Values estimated by a neural network for real and hypothetical materials (not simulated directly):

formula  symmetry  functional  result
Na6NbO8  Fm-3m  ML-r2SCAN  bulk over shear modulus 1.7
Pt₂Zn₂Ga  P3̄m1  ML-r2SCAN  interband ε2 (1 eV) 18